Estimates, from a fitted model

Each compound, then its ML-estimated bandgap [electron-volts]
MnN2C2Cl1.8O0.2 is 4.19
Cu<sub>7</sub>Se<sub>1.7</sub>S<sub>0.3</sub>Cl<sub>6</sub>O<sub>8</sub> is 2.23
GaSb<sub>0.92</sub>Bi<sub>0.08</sub> is 0.49
TlGa0.85In0.15S2 (I-42d) is 2.65
MgCd<sub>2</sub>Hg<sub>2</sub>Se<sub>5</sub> is 1.18
TlIn<sub>5</sub>S<sub>8</sub> is 2.01
YCdAs<sub>2</sub>Br<sub>3</sub>O<sub>15</sub> is 4.49
P<sub>0.25</sub>S<sub>0.75</sub> is 2.88
Li0.12Cu1.8N0.18O0.9 is 1.94
Tl<sub>0.2</sub>In<sub>1.8</sub>Bi<sub>3</sub>Se<sub>7</sub>I is 1.17
EuCu<sub>1.75</sub>Ag<sub>0.25</sub>GeSe<sub>4</sub> is 1.85
Cs6Na2Si6GeS18 is 3.44
Ca<sub>3</sub>Mn<sub>0.04</sub>Al<sub>1.96</sub>H<sub>12</sub>O<sub>12</sub> is 5.88
ScGa<sub>3</sub>P<sub>5</sub>NO<sub>17</sub> is 5.81
K2LaP2O7 is 7.25
Gd<sub>0.02</sub>Yb<sub>1.98</sub>O<sub>3</sub> is 5.04
CsIn<sub>0.57</sub>W<sub>1.43</sub>O<sub>6</sub> is 4.31
Ca<sub>3</sub>Tb<sub>4</sub>Se<sub>3</sub>N<sub>4</sub> is 2.25
Ba<sub>0.95</sub>Sr<sub>0.05</sub>Br<sub>2</sub> is 6.46
Ge(Mo<sub>3</sub>O<sub>4</sub>)<sub>2</sub> (R-3, rhombohedral) is 1.59
AgAl0.7Ga0.3Te2 is 1.85
YH2.6F0.4 is 2.67
Cs<sub>2</sub>Ta<sub>4</sub>O<sub>11</sub> is 3.93
Ba<sub>1.95</sub>Sr<sub>0.05</sub>V<sub>2</sub>Te<sub>2</sub>O<sub>11</sub> is 3.21